Learned estimates of DFT results for real and hypothetical materials (not first-principles results):

[ML-r²SCAN+rVV10 with HSE06 band edges] Ca (001) coating on SrO (001): electron barrier = 0.63 eV
[ML-r²SCAN] orthorhombic CuCrO4 (space group #63): static dielectric constant = 9.8
[ML-r²SCAN+rVV10] rhombohedral In2Np2Se3(0001) surface (space group #160): work function = 3.71 eV
[ML-r²SCAN+rVV10] hexagonal Ba2PdAuBi2 (space group #187): shear modulus = 22.9 GPa
[ML-r²SCAN] orthorhombic SrCa2Al6C6(100) surface (space group #62): ionization energy = 2.09 eV
[ML-r²SCAN+rVV10] H17C26S3Br6N7 (space group P21/c) (remark: without LO-TO splitting): highest zone-center phonon = 3389 cm⁻¹
[ML-r²SCAN] MoB/AlGaN2 (0001) metal-semiconductor junction: interface energy = 2.19 J/m²
[ML-r²SCAN+rVV10 with HSE06 band edges] R-3m Ti5Al2C3(0001) on Fd-3m Ge(100) (remark: this method failed a lab check): electron barrier = 0.59 eV
[ML-HSE] Hf2ZrO3N2 (space group Cmcm): electronic permittivity = 4.78
[ML-r²SCAN] RaSi(AsO4)2 (space group C2/m), (101) surface: surface energy = 0.61 J/m²
[ML-r²SCAN] monoclinic MgSnHfO5 (space group #15): static dielectric constant = 14.6
[ML-r²SCAN+rVV10] orthorhombic Ni23Al6Se4 (space group #21): formation energy = -0.38 eV per atom
[ML-r²SCAN] HfNiSiAs (space group P4/nmm): estimated band gap = 0.00 eV
[ML-GGA-PBEsol] tetragonal Na6La4Y9Nb4N22(100) surface (space group #109): work function = 3.24 eV
[ML-r²SCAN] tetragonal PrZn8Ga4 (space group #139): bulk modulus = 83 GPa
[ML-r²SCAN on a learned potential's paths] orthorhombic ZnHfRh2O6 (space group #65), zinc diffusion via vacancies, path: the easiest: migration barrier = 0.61 eV